Surrogate-model predictions for possibly hypothetical materials:

amorphous Ca0.6La0.4O1.2 on GaN
functional: ML-r2SCAN with hybrid band edges
remark: a learned potential made the glass; this method failed a lab check
electron tunneling barrier: 1.33 eV